# ML estimates for real and hypothetical materials (not first-principles results)

Q: What does ML-r2SCAN+rVV10 give for amorphous As33Ga5Te47S15 (remark: a learned potential made the glass)?
A: The density ρ is 4.99 g/cm³.

Task: estimate the ML-r²SCAN result for glassy Ni-B-Co-Ta (27 at.% B, 14 at.% Co and 7 at.% Ta, balance Ni) (remark: a learned potential made the glass).
Answer: density ρ 9.29 g/cm³

Q: What does ML-r2SCAN+rVV10 give for hafnium lanthanum silicon oxide glass (La/(Hf+La+Si) = 0.23, Si/(Hf+La+Si) = 0.12) (remark: a learned potential made the glass)?
A: The density ρ is 7.84 g/cm³.

Q: What does ML-r2SCAN+rVV10 give for amorphous Ag41Zn34In25 oxide (remark: a learned potential made the glass)?
A: The density ρ is 6.73 g/cm³.

Task: estimate the ML-r2SCAN+rVV10 result for magnesium oxide glass (remark: a learned potential made the glass).
Answer: density ρ 2.96 g/cm³

Q: What does ML-r2SCAN+rVV10 give for amorphous Zr45La34Ta21 oxide (remark: a learned potential made the glass)?
A: The density ρ is 6.39 g/cm³.

Task: estimate the ML-r2SCAN+rVV10 result for Ge-Ag-In glass (33 at.% Ag and 14 at.% In, balance Ge) (remark: a learned potential made the glass).
Answer: density ρ 7.13 g/cm³

Task: estimate the ML-r²SCAN result for glassy Co-B-Si-Y (22 at.% B, 7 at.% Si and 6 at.% Y, balance Co) (remark: a learned potential made the glass).
Answer: density ρ 7.45 g/cm³

Task: estimate the ML-r2SCAN+rVV10 result for amorphous Fe53Bi47 oxynitride with 21% N (remark: a learned potential made the glass).
Answer: density ρ 7.24 g/cm³

Q: What does ML-r2SCAN+rVV10 give for amorphous Ga39Se40Bi21 (remark: a learned potential made the glass)?
A: The density ρ is 5.85 g/cm³.

Q: What does ML-r2SCAN+rVV10 give for silicon tantalum phosphorus oxide glass (Ta/(Si+Ta+P) = 0.22, P/(Si+Ta+P) = 0.16) (remark: a learned potential made the glass)?
A: The density ρ is 3.43 g/cm³.

Task: estimate the ML-r2SCAN+rVV10 result for SiHfON glass (33 at.% Si, 4.5 at.% Hf, 37.5 at.% O and 25 at.% N) (remark: a learned potential made the glass).
Answer: density ρ 3.49 g/cm³

Q: What does ML-r2SCAN+rVV10 give for amorphous Si49Ti29Ta22 oxide (remark: a learned potential made the glass)?
A: The density ρ is 3.84 g/cm³.

Q: What does ML-r2SCAN+rVV10 give for AlWON glass (41.7 at.% Al, 3.6 at.% W, 16.9 at.% O and 37.7 at.% N) (remark: a learned potential made the glass)?
A: The density ρ is 3.82 g/cm³.

Q: What does ML-r2SCAN+rVV10 give for zirconium scandium oxide glass (Zr₀.₉₂Sc₀.₀₈O₁.₉₆) (remark: a learned potential made the glass)?
A: The density ρ is 5.42 g/cm³.

Task: estimate the ML-r2SCAN+rVV10 result for Te-Ge-Si glass (28 at.% Ge and 14 at.% Si, balance Te) (remark: a learned potential made the glass).
Answer: density ρ 4.97 g/cm³

Q: What does ML-r2SCAN+rVV10 give for tin gallium indium zirconium oxide glass (Ga/(Sn+Ga+In+Zr) = 0.26, In/(Sn+Ga+In+Zr) = 0.22, Zr/(Sn+Ga+In+Zr) = 0.09) (remark: a learned potential made the glass)?
A: The density ρ is 6.27 g/cm³.

Task: estimate the ML-r2SCAN+rVV10 result for amorphous Si80Ba14Ti6 oxynitride with 15% N (remark: a learned potential made the glass).
Answer: density ρ 3.01 g/cm³

Task: estimate the ML-r2SCAN+rVV10 result for amorphous Ga47In35Sb18 oxide (remark: a learned potential made the glass).
Answer: density ρ 6.08 g/cm³

Q: What does ML-r2SCAN+rVV10 give for aluminum phosphorus oxide glass (Al₀.₈₈P₀.₁₂O₁.₆₂) (remark: a learned potential made the glass)?
A: The density ρ is 3.04 g/cm³.

Task: estimate the ML-r2SCAN+rVV10 result for aluminum silicon phosphorus oxide glass (Si/(Al+Si+P) = 0.24, P/(Al+Si+P) = 0.21) (remark: a learned potential made the glass).
Answer: density ρ 2.61 g/cm³

Task: estimate the ML-r2SCAN+rVV10 result for Se-As-Mg-Sb glass (19 at.% As, 5 at.% Mg and 2 at.% Sb, balance Se) (remark: a learned potential made the glass).
Answer: density ρ 4.34 g/cm³

Task: estimate the ML-r2SCAN+rVV10 result for indium tantalum hafnium oxide glass (Ta/(In+Ta+Hf) = 0.33, Hf/(In+Ta+Hf) = 0.27) (remark: a learned potential made the glass).
Answer: density ρ 8.03 g/cm³

Q: What does ML-r2SCAN+rVV10 give for amorphous Al94B6 oxide (remark: a learned potential made the glass)?
A: The density ρ is 3.12 g/cm³.

Q: What does ML-r2SCAN+rVV10 give for silicon aluminum hafnium oxide glass (Al/(Si+Al+Hf) = 0.33, Hf/(Si+Al+Hf) = 0.05) (remark: a learned potential made the glass)?
A: The density ρ is 2.73 g/cm³.

Q: What does ML-r2SCAN+rVV10 give for tin indium aluminum magnesium oxide glass (In/(Sn+In+Al+Mg) = 0.34, Al/(Sn+In+Al+Mg) = 0.18, Mg/(Sn+In+Al+Mg) = 0.07) (remark: a learned potential made the glass)?
A: The density ρ is 6.05 g/cm³.

Task: estimate the ML-r2SCAN+rVV10 result for amorphous Te74Nb26 oxide (remark: a learned potential made the glass).
Answer: density ρ 5.30 g/cm³

Task: estimate the ML-r2SCAN+rVV10 result for silicon zinc calcium phosphorus oxide glass (Zn/(Si+Zn+Ca+P) = 0.27, Ca/(Si+Zn+Ca+P) = 0.21, P/(Si+Zn+Ca+P) = 0.08) (remark: a learned potential made the glass).
Answer: density ρ 3.19 g/cm³

Task: estimate the ML-r²SCAN result for amorphous Ti55N26Zr9Ga10 (remark: a learned potential made the glass).
Answer: density ρ 5.25 g/cm³

Task: estimate the ML-r2SCAN+rVV10 result for MgBYON glass (30.5 at.% Mg, 8.6 at.% B, 8.6 at.% Y, 44.5 at.% O and 7.8 at.% N) (remark: a learned potential made the glass).
Answer: density ρ 3.39 g/cm³

Q: What does ML-r2SCAN+rVV10 give for silicon strontium boron oxide glass (Sr/(Si+Sr+B) = 0.33, B/(Si+Sr+B) = 0.24) (remark: a learned potential made the glass)?
A: The density ρ is 3.15 g/cm³.

Q: What does ML-r2SCAN+rVV10 give for amorphous Si66Ti34 oxide (remark: a learned potential made the glass)?
A: The density ρ is 2.60 g/cm³.